| Compound | Symmetry | Method | Frequency of the strongest IR mode [cm⁻¹] |
|---|---|---|---|
| Mo2Ca3S7 | No. 9 | ML-r2SCAN+U and HSE06 | 303 |